ML estimates for materials that may not exist (not simulated directly):

CrSi2Ru3O14 (C2221) by ML-r2SCAN+rVV10 → formation enthalpy -1.72 eV per atom
Co3Zr on top of amorphous HfO2, with 4.5 O/nm² at the interface by ML-r2SCAN meta-GGA (remark: a learned potential made the glass; this method failed a lab check) → Φ_m,eff 4.14 eV
amorphous Sb50Ga6Te44 by ML-r2SCAN+rVV10 (remark: a learned potential made the glass) → Young's modulus 24.5 GPa
KErS2(0001) with a Hf5Al3N(10-10) overlayer by ML-r2SCAN+rVV10 with HSE06 band edges (remark: this method failed a lab check; 4f levels left out) → n-type Schottky barrier 2.87 eV
GeO2(001) (I-42d) with a Ti4O5(001) overlayer by ML-r2SCAN+rVV10 with HSE06 band edges (remark: this method failed a lab check) → n-type Schottky barrier 1.22 eV
Ba2Sr2La2Cu6O13 (Fmm2), Sr interstitial migration, ion charge: 2, path: the easiest by ML-r2SCAN on a learned potential's paths → migration barrier E_m 1.46 eV
Zn3MoN4 (Pmn21), Zn migration by the vacancy mechanism, charge: 2, path: the easiest by ML-r2SCAN on a learned potential's paths → migration barrier E_m 1.21 eV
Sr3TiMnPAu4 (P-1) by ML-r2SCAN+rVV10 → predicted bandgap energy 0.00 eV
sodium silver molybdenum oxide (NaAgMoO4) (Imma), (121) surface by ML-r2SCAN+rVV10 → E_vac − E_VBM 5.86 eV
Ag2GeTe2Se (Cmc21), neutral Se vacancy, Se-rich conditions by ML-r2SCAN+rVV10 → formation energy 1.53 eV
Ir3Sn3Ge4 (Im-3m), (110) surface by ML-r2SCAN meta-GGA → work function 4.44 eV
ScVO4 (C2221), (100) surface, from the bulk band edges by ML-HSE06 hybrid DFT → E_vac − E_VBM 9.03 eV
In (I4/mmm), dilute Mn solute by ML-r2SCAN meta-GGA → E_sol relative to the pure solute element 0.41 eV
film of Pd(111) on YVO4(110) by ML-r2SCAN+rVV10 with HSE06 band edges → n-type Schottky barrier 0.76 eV
TiV(PO4)2 (R3) by ML-r2SCAN+U and HSE06 → ε_inf 3.91
zirconium germanide (Zr5Ge3) (P63/mcm), (0001) surface by ML-r2SCAN meta-GGA → work function 3.21 eV